Calculated results with some random noise added

Crystal & Space group & System & Functional & Result \\
\hline
wurtzite aluminium nitride & - & pair made of a boron-on-aluminum substitution and a sulfur-on-nitrogen substitution (B(Al)–S(N)) & approximate hybrid DFT (HSE06) & E_b (positive = bound) for Fermi level at the valence band maximum 0.49 eV \\
hafnium zirconate & Pc & pair made of a magnesium-on-hafnium substitution and a titanium-on-hafnium substitution (Mg(Hf)–Ti(Hf)), alloy with ordered site occupancy & approximate hybrid DFT (HSE06) & transition level ε(0/2−) measured from the VBM 0.51 eV \\